Surrogate-model predictions

- monoclinic HfO2, tungsten replacing a hafnium atom beside carbon replacing an oxygen atom: estimated HSE06 (remark: shallow levels aren't counted) distance of the -2/-3 level below the conduction band 0.05 eV
- 4H-SiC (P63mc), Al on Si's site next to Te on C's site: ML-estimated HSE06 (remark: shallow levels aren't counted) transition level above valence band (+1/-1) 2.86 eV